Output of a DFT surrogate for possibly hypothetical materials

Mo₂CoAlMg₆Y [P4/mmm] by ML-r2SCAN → interband contribution to ε2 at 1 eV 33.9
La2Zn4InAl3 [P-4m2] by ML-r2SCAN → absorptive part ε2 of the interband dielectric function averaged from 800 to 2500 nm 27.8
VAuO₄ [I4₁22] by ML-r2SCAN+U and HSE06 → highest piezoelectric harvester figure of merit 0.18 GPa
Mo₃VMnTa₃ [P4/mmm] by ML-r2SCAN → transverse acoustic velocity 2.63 km s⁻¹